Values estimated by a neural network.

| compound | space group | functional | longitudinal sound speed [km/s] |
|---|---|---|---|
| orthorhombic Mg3Ir5 | Cmmm, no. 65 | ML-DFT (r2SCAN) | 4.60 |
| Zr4BiP2 | Cmcm | ML-DFT (r2SCAN) | 5.18 |